A fitted model's guesses for materials that may not exist:

According to ML-r2SCAN+rVV10, Immm RbO(001) on P4/mmm NbRu(101) (remark: this method failed a lab check) has a work of interfacial separation of 0.5 J/m².
According to ML-vdW-DF3-opt2, the (01-12) hafnium(IV) telluride surface (P-3m1) has an E_vac − EF of 4.9 eV.
At the ML-HSE06 on a learned potential's paths level, Pb diffusion via vacancies in plumbous bromide (Pnma) (ion charge: 2, path: the easiest) shows a barrier height for migration of 1.1 eV.
According to ML-r2SCAN with HSE06's shift, melt-quenched amorphous 71SiO2-17MgO-12HfO2 (mol%) (remark: a learned potential made the glass; this method failed a lab check) has an estimated E_Tauc of 6.4 eV.
According to ML-r2SCAN, La2Os9B6 (P6/mmm) has a Drude plasma frequency of 3.5 eV.
According to ML-r2SCAN, Zr2CoNiPt2Al2 (P-4m2) has a modulus of elasticity in shear of 47 GPa.
According to ML-r2SCAN, Dy7ScIn15PdPt8 (Cmcm) has a room-temperature resistivity of 41 μΩ-cm.
At the ML-r2SCAN+U+rVV10 and HSE06 level, cesium manganese triiodide (P63/mmc) shows an ε∞ of 3.8.
According to ML-r2SCAN+D3, melt-quenched amorphous Ge24Si37Se29S10 (remark: a learned potential made the glass) has an estimated E_gap (excl. tail states) of 1.6 eV.
According to ML-r2SCAN, Sc2ZnCuBS6 (R-3m) has an electron effective mass of 0.8 m_e.
At the ML-r2SCAN level, MgZn2Te3 (P3m1) shows a high-frequency dielectric constant ε∞ (r2SCAN) of 6.7.
According to ML-r2SCAN+rVV10, the (01-18) PbSnTe2 surface (R3m) has an E_surf of 0.3 J/m².
At the ML model of a learned potential level, melt-quenched amorphous Ge39Si31S30 shows a density of 3.4 g/cc.
According to ML-r2SCAN, the (010) C40H24S2 surface (P-1) has an ionization potential (IP) of 4.4 eV.
At the ML-r2SCAN level, MgCoAg4O4 (Pnnm) shows an effective mass of a hole (m*h) of 2.4 m_e.
According to ML-r2SCAN, the (110) tantalum(III) nitride surface (Fm-3m) has an Ead of Cl using r²SCAN of -2.2 eV.
According to ML-HSE06, a vanadium-for-Sc substitution in orthorhombic scandium tungstate (remark: further charges may be stable) has a transition level ε(0/−) measured from the VBM of 4.6 eV.
At the ML-r2SCAN+rVV10 level, melt-quenched amorphous 55Bi2O3-45BaO (mol%) (remark: a learned potential made the glass) shows a formation energy per atom (E_form) of -1.7 eV/atom.
According to ML-r2SCAN+rVV10, the (101) K5NaO2Se surface (P4/mmm) has an E_surf of 0.3 J/m².
At the ML-r2SCAN level, SrCa4Zn2 (P21/m) shows a compression modulus of 21 GPa.
At the ML-HSE06 + SOC level, the InAsP (50% P)–ZnSeTe (56.25% Te) heterointerface, strained to In0.375Al0.625As (001) (remark: this method failed a lab check) shows a hole barrier from the first layer into the second layer of 0.2 eV.
At the ML-r2SCAN with HSE06 band edges level, Ca2N on 6H-SiC(0001) (remark: this method failed a lab check) shows an n-SBH of 1.1 eV.
At the ML-r2SCAN level, the a-SiO2/a-HfO2 interface with Sr–Y oxide interlayer (cation ratio 75:25) (remark: a learned potential made the glass; this method failed a lab check; the HfO2 is largely crystalline) shows a threshold voltage shift of -1.01 V.
According to ML-HSE06, Lu(NO2)(NO3)4 (C2) has an estimated energy gap of 4.8 eV.
According to ML-r2SCAN+rVV10 with HSE06 band edges, MgCO3(10−14) with a Mo(110) overlayer has an n-SBH of 2.3 eV.
According to ML-r2SCAN with hybrid band edges, an a-Hf0.9Lu0.1O1.95 gate dielectric on GaAs (remark: a learned potential made the glass; this method failed a lab check) has an electron barrier from the semiconductor into the insulator of 2.1 eV.
At the ML model of the study of a defect (r2SCAN, against HSE06's band edges) level, a Ge-for-N substitution (Ge_N) in Zr3O3N2 (Cmcm) (remark: further charges may be stable) shows an E_f(defect) at EF = (EV + EC)/2 for the most favorable chemical potentials of 4.1 eV.
At the ML-HSE06 level, thallium diphosphate (P-3m1) shows an ε∞ of 3.9.
At the ML-RPBE level, the (112) HfTi3O8 surface (C2/c) shows an energy of hydrogen adsorption with the revised Perdew–Burke–Ernzerhof (RPBE) functional of 0.1 eV.
At the ML-r2SCAN+rVV10 level, bilayer TaSe3 (remark: this method failed a lab check) shows an interlayer separation energy of 0.38 J/m².
According to ML-r2SCAN+U and HSE06, Na3VCl6 (P21/c) has an ε∞ of 2.8.
At the ML-r2SCAN with HSE06 band edges level, the HfMo2/β-Ga2O3(-201) interface (remark: this method failed a lab check) shows an n-SBH of -0.1 eV.